{"compound": "Sr4ZnO5", "space_group": "Pca21", "method": "ML-r²SCAN shifted to the HSE06 gap", "birefringence at 589 nm": 0.018}
{"compound": "C12H12CdN10S2", "space_group": "P21/c", "method": "ML-r²SCAN+rVV10 shifted to the HSE06 gap", "birefringence at 589 nm": 0.3}
{"compound": "AlCd5Te2AuSe5", "space_group": "P-1", "method": "ML-r²SCAN shifted to the HSE06 gap+SOC", "birefringence at 589 nm": 0.19}
{"compound": "In2Ga3Co3O12", "space_group": "C2/m", "method": "ML-r²SCAN+U shifted to the HSE06 gap", "birefringence at 589 nm": 0.09}
{"compound": "Rb3LiBe2H8", "space_group": "P-3m1", "method": "ML-r²SCAN shifted to the HSE06 gap", "birefringence at 589 nm": 0.010}
{"compound": "Sr2OS", "space_group": "Pmn21", "method": "ML-r²SCAN+rVV10 shifted to the HSE06 gap", "birefringence at 589 nm": 0.03}
{"compound": "VTe6AsS13", "space_group": "I-42m", "method": "ML-r²SCAN+rVV10 shifted to the HSE06 gap", "birefringence at 589 nm": 0.6}
{"compound": "CaVSbO6", "space_group": "P-31c", "method": "ML-r²SCAN shifted to the HSE06 gap", "birefringence at 589 nm": 0.21}
{"compound": "Sr2La2ZnTi3O12", "space_group": "P21/c", "method": "ML-r²SCAN shifted to the HSE06 gap", "birefringence at 589 nm": 0.03}
{"compound": "CaIn10O16", "space_group": "R3m", "method": "ML-r²SCAN shifted to the HSE06 gap", "birefringence at 589 nm": 0.013}
{"compound": "K2LiTh2CuC3N3", "space_group": "P-1", "method": "ML-r²SCAN shifted to the HSE06 gap", "birefringence at 589 nm": 0.7}
{"compound": "TlNb2PS10", "space_group": "Pc", "method": "ML-r²SCAN+rVV10 shifted to the HSE06 gap", "birefringence at 589 nm": 0.3}
{"compound": "LiCaZnSi2O6F", "space_group": "P212121", "method": "ML-r²SCAN shifted to the HSE06 gap", "birefringence at 589 nm": 0.012}
{"compound": "MgGeSe3", "space_group": "P21/m", "method": "ML-r²SCAN+rVV10 shifted to the HSE06 gap", "birefringence at 589 nm": 0.4}
{"compound": "BaSr3Ge2", "space_group": "Pmc21", "method": "ML-r²SCAN shifted to the HSE06 gap", "birefringence at 589 nm": 0.4}
{"compound": "Ba4N4S3", "space_group": "Amm2", "method": "ML-r²SCAN shifted to the HSE06 gap", "birefringence at 589 nm": 0.4}
{"compound": "Ag2Ga2SnS6", "space_group": "C2/m", "method": "ML-r²SCAN shifted to the HSE06 gap", "birefringence at 589 nm": 0.16}
{"compound": "InH4VBP2S8(SH)", "space_group": "R3", "method": "ML-r²SCAN+U shifted to the HSE06 gap", "birefringence at 589 nm": 0.22}
{"compound": "LiSr2GaAs2F2", "space_group": "P-4m2", "method": "ML-r²SCAN shifted to the HSE06 gap", "birefringence at 589 nm": 0.5}
{"compound": "Cu2PuF8", "space_group": "C2", "method": "ML-r²SCAN shifted to the HSE06 gap", "birefringence at 589 nm": 0.12}
{"compound": "Ca2CoPdO5", "space_group": "P-1", "method": "ML-r²SCAN shifted to the HSE06 gap", "birefringence at 589 nm": 0.6}
{"compound": "KTbTe2", "space_group": "P-31c", "method": "ML-r²SCAN+rVV10 shifted to the HSE06 gap", "birefringence at 589 nm": 0.3}
{"compound": "RbKSiF6", "space_group": "P312", "method": "ML-r²SCAN shifted to the HSE06 gap", "birefringence at 589 nm": 0.003}
{"compound": "Zr2(AsO4)2(SO4)", "space_group": "Pc", "method": "ML-r²SCAN shifted to the HSE06 gap", "birefringence at 589 nm": 0.013}